amorphous Si0.9P0.1O1.76N0.2 in contact with 3C-SiC
functional: ML-r²SCAN with hybrid band edges
remark: a learned potential made the glass; this method failed a lab check
conduction-edge offset (Si0.9P0.1O1.76N0.2 relative to 3C-SiC): 3.69 eV

monoclinic CuTi(VO4)2 in P21/m, No. 11
functional: ML-r²SCAN+U
CBM effective mass: 7.0 m₀

La on ZnO(0001)
functional: ML-r2SCAN meta-GGA
energy per unit interface area: -7.06 J/m^2

V2PdSe6 bilayer
functional: ML-r²SCAN+rVV10
remark: this method failed a lab check
reversible work of separation per unit interface area: 0.378 J/m^2

monoclinic cesium bismuth oxide (CsBiO2) in C2/c, No. 15, (010) slab, from the bulk band edges
functional: ML-HSE06 hybrid DFT
ionization potential: 4.17 eV

amorphous HfO2-SiO2-Al2O3 (29.9 mol% SiO2 and 14.9 mol% Al2O3, balance HfO2)
functional: ML-r²SCAN+rVV10
remark: a learned potential made the glass
E-modulus: 122 GPa

amorphous Ga2O3-Al2O3-MgO (31.9 mol% MgO and 23.5 mol% Al2O3, balance Ga2O3)
functional: an ML model of a learned potential
density: 3.68 g/cm^3

Sr2FeNb in I4/mcm
functional: ML-r2SCAN meta-GGA
G-modulus: 14.9 GPa

amorphous Er0.7Sc0.3O0.91N0.39 in contact with InAs
functional: ML-r²SCAN with hybrid band edges
remark: a learned potential made the glass; this method failed a lab check; 4f levels left out
conduction-edge offset (Er0.7Sc0.3O0.91N0.39 relative to InAs): 2.64 eV

Au2BiSb in R-3m
functional: ML-PBEsol+SOC
electron-phonon resistivity at 300 K: 13.7 μΩ-cm

amorphous Ga0.7Hf0.3O1.65 in contact with SiGe
functional: ML-r²SCAN with hybrid band edges
remark: a learned potential made the glass; this method failed a lab check
conduction-edge offset (Ga0.7Hf0.3O1.65 relative to SiGe): 0.53 eV

BaSiO3 in P212121, Al on Si's site
functional: an ML model of the study of a defect (r²SCAN, against HSE06's band edges, with one trapped carrier's self-interaction removed)
remark: further charges may be stable
E_f(defect) at EF = (EV + EC)/2 for the most favorable chemical potentials: 0.41 eV

amorphous Zr87Cu9Si4
functional: ML-r2SCAN meta-GGA
remark: a learned potential made the glass
formation energy per atom: 0.02 eV atom⁻¹

orthorhombic iron cobalt beryllium silicide (FeCo2BeSi2) in Cmmm, No. 65, (100) slab
functional: ML-r2SCAN meta-GGA
surface energy per unit area: 2.17 J/m^2

trigonal Ca2Cu2ZnO2S2 in P-3, No. 147
functional: ML-r2SCAN meta-GGA
remark: without LO-TO splitting
maximum zone-center phonon frequency (no LO-TO splitting): 569 cm^-1

P-4m2 Si3Ge(210) [diamond structure (310)] on R-3c Al2O3(0001)
functional: ML-r²SCAN+rVV10 with HSE06 band edges
valence band offset Ev(Si3Ge) − Ev(Al2O3): 3.83 eV

InGaV2S8 in P222
functional: ML-HSE06 hybrid DFT
high-frequency dielectric constant: 5.00

monoclinic Sr12Ca4BiAs3Te10 in Pm, No. 6, neutral point defect V_Te, Te-rich
functional: ML-r²SCAN+rVV10
ΔEf: 4.65 eV

hexagonal lithium barium antimonide (LiBaSb) in P63/mmc, No. 194
functional: ML-r2SCAN meta-GGA
total (electronic + ionic) dielectric constant: 19.1

trigonal Si3WSe8 in P312, No. 149
functional: ML-r²SCAN+rVV10
formation energy per atom: -0.42 eV atom⁻¹

monoclinic Al3SiCN3 in P21/c, No. 14, neutral point defect V_N, N-rich
functional: ML-r²SCANh
ΔEf: 5.79 eV

P-6m2 WC(10-10) on I41/a BaMoO4(101), fit 2
functional: ML-r²SCAN+rVV10 with HSE06 band edges
remark: this method failed a lab check
n-type Schottky barrier: 3.64 eV

C6H6AgNO3S in P21/c
functional: ML-r2SCAN meta-GGA
total (electronic + ionic) dielectric constant: 5.06

tetragonal cesium rubidium lanthanum sulfide (CsRb2La3S6) in P-4, No. 81, at 300 K
functional: ML-r²SCAN+rVV10
κL (isotopically pure): 1.81 W m⁻¹ K⁻¹